Estimates, from a fitted model

# ML-estimated characteristic Debye temperature [K]; ML-estimated thermal conductivity [W/(cm K)]
LuBi3: 120 0.170
F-43m RbCoN: 220 0.0422
CaAg4Sb2: 160 0.078
NbTiTaSb3: 310 0.085
Mn0.07In2Zn0.93Se4: 210 0.0258
Li4LuAl: 280 0.226
Fm-3m Mn0.37Co0.63: 430 0.437
SrMgBi2: 160 0.146
LaMn0.9207Co0.0093Sb2: 230 0.076
SrSn2Ag: 210 0.164
Mn2.66Rh4.92Ir0.08B2: 360 0.135
B1.94Mo5Br0.06N: 510 0.259
LiNiF3: 520 0.0429
YCu4B: 360 0.323
ErMn5Ga2: 360 0.082
Ga2NbTe4: 170 0.0136
CuH2: 410 0.059
Li3Mg2SbS6: 320 0.0188
TiAl5: 560 0.261
ZrTi3Co2Pt5: 310 0.096
LiVP2S6: 240 0.0215
WMnSi: 410 0.088
F-43m LuBiRh: 190 0.068
Pb0.97Sn0.03Se0.9Te0.1: 170 0.0112
P21/c LiCd2RhO6: 360 0.0272
ScFe2As2: 300 0.064
Cs6GaAs3: 120 0.00463
BaCuSe: 240 0.0142
LuPt: 210 0.404
La5BeSi3: 260 0.0146
Bi0.94Sb0.06: 120 0.084
La3Ge13Rh4: 300 0.135